formula & symmetry & case & theory & remark & result \\
\hline
RbCu2VS4 & Ama2 & Ba on Rb's site & ML-r²SCAN with HSE06 band edges & further charges may be stable & (+1/0) donor level above the valence band 1.49 eV \\
Rb2LiBS3 & P6322 & - & ML-HSE06 & - & estimated energy gap 3.75 eV \\
amorphous Zn56Si26Hf13In5 oxide & - & - & ML-r2SCAN & a learned potential made the glass & ε(0) 11.2 \\
TiTcO4 & P2/c, no. 13 & - & ML-r²SCAN+U & - & bulk modulus 233 GPa \\
β-AlGa0.75In0.25O3/β-Al1.25In0.5Ga0.25O3 on β-Ga2O3(010) & - & - & an ML model of a dielectric-dependent hybrid + SOC & this method failed a lab check & valence band discontinuity ΔE_v (positive if higher in β-AlIn0.25Ga0.75O3) 0.07 eV \\
amorphous SiO2/HfO2 gate stack with 75% P–25% Ce oxide dipole layer & - & - & ML-r2SCAN & a learned potential made the glass; this method failed a lab check; the HfO2 is largely crystalline & threshold voltage shift ΔV_th -0.635 V \\
Cs4SrIrOsO9 & I4, no. 79 & - & ML-r2SCAN & - & m_e* 4.6 m_0 \\
Pd(110) contact to 1L-PtS2 & - & - & ML-r²SCAN+rVV10 with HSE06 band edges & this method failed a lab check & n-type Schottky barrier 1.22 eV \\
Zr2Ta3Co(10-17) slab & R-3m, no. 166 & - & ML-r2SCAN & - & surface energy per unit area 2.48 J/m² \\
Cd0.3125Zn0.6875Se/GaSb0.6875As0.3125 on InP(001) & - & - & ML-HSE06 + SOC & this method failed a lab check & valence band discontinuity ΔE_v (positive if higher in Zn0.6875Cd0.3125Se) -1.40 eV \\
amorphous Ti82Si14Sc4 oxide & - & - & ML-r2SCAN & a learned potential made the glass & E_form -2.83 eV/atom \\
V3Rh4Ga & P21 & - & ML-r²SCAN+rVV10 & - & bulk modulus 228 GPa \\
RbBaLuIrO6 & P-1 & - & ML-r2SCAN & - & ε_∞ 6.83 \\
Ba3LaP3 & R3c & - & ML-r²SCAN+rVV10 & - & ε_s 27.8 \\
Mg(0001) (P63/mmc)/CsN3(110) (I4/mcm) interface & - & - & ML-r²SCAN+rVV10 with HSE06 band edges & this method failed a lab check & n-type Schottky barrier 3.35 eV \\
RuB2(110) (Pmmn)/GeTe(100) (Fm-3m) interface & - & - & ML-r²SCAN+rVV10 with HSE06 band edges & this method failed a lab check & n-type Schottky barrier 0.39 eV \\